These calculated values have been blurred a little, so none is exact

C (space group Fd-3m), Fe(i)^+1, diamond-cubic, unpaired electrons: 1 / approximate HSE06 / activation energy for migration (in all three dimensions): 1.44 eV
β-Ga2O3, C interstitial [0] / approximate r2SCAN / hopping barrier for long-range diffusion (along [0 1 0]): 2.07 eV
Co (space group P63/mmc), H_i, hcp / approximate r2SCAN / diffusion barrier (in all three dimensions): 0.37 eV
SiC (space group F-43m), Cl interstitial carrying total charge +1, 3C / approximate HSE06 / migration enthalpy (in all three dimensions): 1.52 eV
CaF2 (space group Fm-3m), migration of interstitial Ta, fluorite-type, charge +2, unpaired electrons: 1 / approximate HSE06 / migration barrier (in all three dimensions): 3.25 eV
AlN, K(i) [+1], wurtzite / approximate r2SCAN (remark: r2SCAN's barrier changed by +0.34 eV from the smaller supercell to the larger, so it may not be converged in the cell's size) / migration barrier (within the (0 0 1) plane): 0.86 eV
Ag, Nb on the Ag site paired with a Ag vacancy, fcc / approximate r2SCAN / migration barrier (in all three dimensions): 0.39 eV
ZnS (space group F-43m), Se substituting S and migrating via a S vacancy [0], zinc-blende / approximate HSE06 (remark: The r2SCAN search in 64 sites also met a path whose top is at only about 2.9 eV; The lowest form's or the saddle's largest moves, in the smaller cell and then in HSE06, add up to over 0.8 Å, so HSE06's value is less sure) / kinetic barrier to long-range diffusion (in all three dimensions): 3.27 eV
TiO2, H in interstitial configuration with charge +1, anatase / approximate r2SCAN / migration energy (within the (0 0 1) plane): 0.74 eV
ZrO2 (space group P42/nmc), vacancy-assisted Al on Zr sites (with V_Zr) [-5], tetragonal / approximate r2SCAN (remark: The guest and the vacancy have formal charges of one sign, so they may repel, and be kept together only by the definition; With this defect the whole of the smaller supercell can distort from the tetragonal structure, and fall in r2SCAN by 0.8 eV; The lowest form's or the saddle's largest moves, in the smaller cell and then in HSE06, add up to over 0.8 Å, so HSE06's value is less sure) / migration barrier (along [0 0 1]): 2.74 eV
InGaAs2, +2 state of interstitial Ge, ordered zinc-blende / approximate r2SCAN / migration barrier (within the (0 0 1) plane): 0.73 eV
GaSb, interstitial Mg atom carrying total charge +2, zinc-blende / approximate r2SCAN / energy barrier for diffusion (excluding formation) (in all three dimensions): 0.54 eV
Al2O3 (space group C2/m), S migration by the interstitial mechanism, θ-phase, charge -2 / approximate HSE06 / diffusion barrier (along [0 1 0]): 1.37 eV
NiSi2 (space group Fm-3m), As migration by the vacancy mechanism, fluorite-type, on Si's site, paired with a vacancy of Si / approximate r2SCAN / migration barrier (in all three dimensions): 1.89 eV
SrTiO3 (space group I4/mcm), migration of interstitial Pt, tetragonal, charge +2 / approximate HSE06 / long-range migration barrier (in all three dimensions): 3.86 eV
litharge-type SnO, interstitially diffusing Be with charge +2 / approximate HSE06 / kinetic barrier to long-range diffusion (within the (0 0 1) plane): 0.92 eV
bixbyite Y2O3, Sc_Y–V_Y complex in the -3 charge state / approximate r2SCAN / migration barrier (in all three dimensions): 2.02 eV
MgO (space group Fm-3m), migration of interstitial Pt, rock-salt, charge +2 / approximate r2SCAN / long-range migration barrier (in all three dimensions): 0.36 eV
WS2 (space group P63/mmc), Ge migration by the interstitial mechanism, bulk 2H, charge +2 / approximate r2SCAN (remark: r2SCAN's barrier changed by -0.18 eV from the smaller supercell to the larger, so it may not be converged in the cell's size) / migration barrier (within the (0 0 1) plane): 1.32 eV
ZnTe (space group F-43m), interstitial sodium diffusion, zinc-blende, charge +1 / approximate HSE06 / migration barrier (in all three dimensions): 0.62 eV
Si3N4 (space group P63/m), C migration by the interstitial mechanism, β-phase, charge -2 / approximate HSE06 / activation energy for migration (along [0 0 1]): 1.59 eV
ZrSiO4, interstitially diffusing Au, q = -1, zircon-type / approximate HSE06 / migration barrier (along [0 0 1]): 0.67 eV
ZnSe, Cl interstitial in charge state -1, zinc-blende / approximate r2SCAN / diffusion barrier (in all three dimensions): 1.51 eV
GeO2, Cl_i(-1), α-quartz / approximate r2SCAN / migration enthalpy (along [0 0 1]): 0.7 eV